triclinic Nb2H4N12 in P-1, No. 2 by ML-r2SCAN + SOC => r2SCAN+SOC band gap 1.0 eV
tetragonal Y2WSiO8 in I-4, No. 82 by ML-r2SCAN + SOC => r2SCAN+SOC band gap 3.5 eV
monoclinic BiWO4F in P2_1/c, No. 14 by ML-r2SCAN + SOC => r2SCAN+SOC band gap 3.2 eV
triclinic HK3TiO4 in P-1, No. 2 by ML-r2SCAN + SOC => r2SCAN+SOC band gap 4.7 eV
tetragonal CeCaSbN in P4/nmm, No. 129 by ML-r2SCAN + SOC => r2SCAN+SOC band gap 0.2 eV
monoclinic BaPb2I6 in C2/m, No. 12 by ML-r2SCAN + SOC => r2SCAN+SOC band gap 2.3 eV
MgBi4Te7 in P-1 by ML-r2SCAN + SOC => r2SCAN+SOC band gap 0.1 eV
orthorhombic AlBiSe3 in Cmc2_1, No. 36 by ML-r2SCAN + SOC => r2SCAN+SOC band gap 1.2 eV
Sr3Ti2O7 in P3m1 by ML-r2SCAN + SOC => r2SCAN+SOC band gap 2.6 eV
triclinic C6H9GaO7S in P-1, No. 2 by ML-r2SCAN + SOC => r2SCAN+SOC band gap 3.9 eV
C8H7N3O3S in P-1 by ML-r2SCAN + SOC => r2SCAN+SOC band gap 2.7 eV
Mg3Cu2H24C14Br4N2 in Pnma by ML-r2SCAN + SOC => r2SCAN+SOC band gap 2.9 eV
orthorhombic LiHfNbO5 in Pnma, No. 62 by ML-r2SCAN + SOC => r2SCAN+SOC band gap 4.0 eV
Li3Zn4NbS8 in P2 by ML-r2SCAN + SOC => r2SCAN+SOC band gap 1.8 eV
Cs2UO4 in Imma by ML-r2SCAN + SOC => r2SCAN+SOC band gap 1.7 eV
orthorhombic Fr4KBr5 in Immm, No. 71 by ML-r2SCAN + SOC => r2SCAN+SOC band gap 4.3 eV